amorphous silicon lanthanum aluminum oxide (La/(Si+La+Al) = 0.44, Al/(Si+La+Al) = 0.06) was studied in ML-HSE06 (remark: a learned potential made the glass), where its predicted bandgap energy with band tails included equals 5.74 eV. amorphous silicon titanium yttrium oxide (Ti/(Si+Ti+Y) = 0.34, Y/(Si+Ti+Y) = 0.1) was studied in ML-r²SCAN (remark: a learned potential made the glass), where its predicted bandgap energy with band tails included equals 3.28 eV. Within ML-r²SCAN+D3, amorphous Te-Se-Ga-Ge (25 at.% Se, 9 at.% Ga and 5 at.% Ge, balance Te) (remark: a learned potential made the glass) is found to have a predicted bandgap without tail states of 1.00 eV. amorphous As-Se-Te-Ga (36 at.% Se, 14 at.% Te and 11 at.% Ga, balance As) was studied in ML-HSE06 (remark: a learned potential made the glass), where its predicted bandgap without tail states equals 1.79 eV. amorphous Ga-Se-As-Sb (33 at.% Se, 30 at.% As and 3 at.% Sb, balance Ga) was studied in ML-HSE06 (remark: a learned potential made the glass), where its predicted bandgap without tail states equals 2.05 eV. amorphous Si49Al43Ta8 oxynitride with 26% N was studied in ML-HSE06 (remark: a learned potential made the glass), where its predicted bandgap energy with band tails included equals 4.16 eV. Within ML-HSE06, amorphous Se-As (41 at.% As, balance Se) (remark: a learned potential made the glass) is found to have a predicted bandgap without tail states of 2.18 eV. amorphous Si10Se78Te12 was studied in ML-HSE06 (remark: a learned potential made the glass), where its predicted bandgap without tail states equals 2.02 eV. amorphous SiLaYON (22.9 at.% Si, 12.8 at.% La, 1.9 at.% Y, 51.8 at.% O and 10.6 at.% N) was studied in ML-r²SCAN (remark: a learned potential made the glass), where its predicted bandgap energy with band tails included equals 3.63 eV. amorphous silicon lanthanum oxide (La/(Si+La) = 0.45) was studied in ML-HSE06 (remark: a learned potential made the glass), where its predicted bandgap energy with band tails included equals 5.77 eV. Within ML-HSE06, amorphous silicon scandium oxide (Si0.96Sc0.04O1.98) (remark: a learned potential made the glass) is found to have a predicted bandgap energy with band tails included of 6.26 eV. Within ML-HSE06, amorphous Si65La25Ti10 oxide (remark: a learned potential made the glass) is found to have a predicted bandgap energy with band tails included of 4.98 eV. amorphous tin lanthanum tantalum oxide (La/(Sn+La+Ta) = 0.36, Ta/(Sn+La+Ta) = 0.09) was studied in ML-HSE06 (remark: a learned potential made the glass), where its predicted bandgap energy with band tails included equals 4.21 eV. Within ML-HSE06, amorphous tantalum silicon lanthanum oxide (Si/(Ta+Si+La) = 0.41, La/(Ta+Si+La) = 0.17) (remark: a learned potential made the glass) is found to have a predicted bandgap energy with band tails included of 5.12 eV. amorphous Si26As11Se63 was studied in ML-r²SCAN+D3 (remark: a learned potential made the glass), where its predicted bandgap without tail states equals 2.22 eV. amorphous SiTaScON (21 at.% Si, 8.4 at.% Ta, 5.6 at.% Sc, 52 at.% O and 13 at.% N) was studied in ML-HSE06 (remark: a learned potential made the glass), where its predicted bandgap energy with band tails included equals 3.99 eV. amorphous Sb10Ge11Ga5As74 was studied in ML-HSE06 (remark: a learned potential made the glass), where its predicted bandgap without tail states equals 1.63 eV. amorphous Se-Te-As-Ge (21 at.% Te, 11 at.% As and 7 at.% Ge, balance Se) was studied in ML-HSE06 (remark: a learned potential made the glass), where its predicted bandgap without tail states equals 1.84 eV. amorphous SiAlON (31.1 at.% Si, 5.1 at.% Al, 51.7 at.% O and 12.1 at.% N) was studied in ML-r²SCAN (remark: a learned potential made the glass), where its predicted bandgap energy with band tails included equals 4.11 eV. Within ML-HSE06, amorphous Te-Sb-Si (28 at.% Sb and 22 at.% Si, balance Te) (remark: a learned potential made the glass) is found to have a predicted bandgap without tail states of 1.44 eV. Within ML-r²SCAN, amorphous TaSiScAlON (17 at.% Ta, 9.5 at.% Si, 4.9 at.% Sc, 3.9 at.% Al, 44.6 at.% O and 20.1 at.% N) (remark: a learned potential made the glass) is found to have a predicted bandgap energy with band tails included of 2.68 eV. amorphous SrSiTaON (25.7 at.% Sr, 8.8 at.% Si, 7.6 at.% Ta, 49.2 at.% O and 8.7 at.% N) was studied in ML-HSE06 (remark: a learned potential made the glass), where its predicted bandgap energy with band tails included equals 4.04 eV. Within ML-HSE06, amorphous As-Te-Sb (29 at.% Te and 20 at.% Sb, balance As) (remark: a learned potential made the glass) is found to have a predicted bandgap without tail states of 1.31 eV. amorphous silicon lanthanum tantalum oxide (La/(Si+La+Ta) = 0.25, Ta/(Si+La+Ta) = 0.2) was studied in ML-HSE06 (remark: a learned potential made the glass), where its predicted bandgap energy with band tails included equals 5.40 eV.